Surrogate-model predictions

Compound & Theory & Remark & Work of separation W$_{sep}$ [J m⁻²] \\
\hline
R$\bar{3}$m RbHoSe$_2$(10$\bar{1}$1) with a P6$_3$/mmc AuSn(10$\bar{1}$0) overlayer & ML-predicted r2SCAN+rVV10 & this method failed a lab check: work of separation & 0.65 \\
Fm$\bar{3}$m CaSe(100) with a Pm$\bar{3}$m RuAl(100) overlayer & ML-predicted r2SCAN+rVV10 & this method failed a lab check: work of separation & 1.97 \\
P$\bar{4}$2$_1$c Pd$_4$Se(100) with a P4/mbm Nb$_3$B$_2$(100) overlayer & ML-predicted r2SCAN+rVV10 & - & 4.56 \\
Al(001) on MoO2(010) (tugarinovite structure) & ML-predicted r2SCAN+rVV10 & this method has passed no lab check, and failed one on pairs that react & 2.64 \\
F$\bar{4}$3m BP(111)A with a R$\bar{3}$m Y$_2$C(0001) overlayer & ML-predicted r2SCAN+rVV10 & this method failed a lab check: work of separation & 3.04 \\
P6$_3$/mmc Zr(10$\bar{1}$0) with a R$\bar{3}$m PtCoO$_2$(0001) overlayer & ML-predicted r2SCAN+rVV10 & - & 6.77 \\
Fm$\bar{3}$m RbBr(100) with a P6$_3$/mmc Ti(0001) overlayer & ML-predicted r2SCAN+rVV10 & this method failed a lab check: work of separation & 0.52 \\
La(111) bonded to Li$_3$PO$_4$(110) & ML-predicted r2SCAN+rVV10 & this method failed a lab check: a work of adhesion's change between two substrates & 0.71 \\